- LaY$_{14}$Hf (space group No. 123): ML-r²SCAN formation energy per atom 0.10 eV atom⁻¹
- CuCdSe$_{2}$ (space group No. 122), (102) slab: ML-r2SCAN+rVV10 γ$_{surf}$ 0.53 J m-2